Compound & Symmetry & Theory & mh* [mₑ] \\
\hline
O13 P3 Sr5 & P63/m, hexagonal & ML-r2SCAN+U & 12 \\
Cu1 O7 P2 Pd1 & C2, monoclinic & ML-r2SCAN & 8 \\
CsBa2Cu7As6O25 & P4/mmm & ML-r2SCAN & 7 \\
Al1 Ge3 La1 O9 & P21/m, monoclinic & ML-r2SCAN & 4 \\
KSrP & P63/mmc & ML-r2SCAN & 0.6 \\
Sr5Rb3O12F & P63/m & ML-r2SCAN+U & 10 \\
ordered Li0.5K0.5CaBr3 & P1, triclinic & ML-r2SCAN+rVV10 & 6 \\
Bi2ZrSnS6 & Pmn21 & ML-r2SCAN+rVV10 & 1.0 \\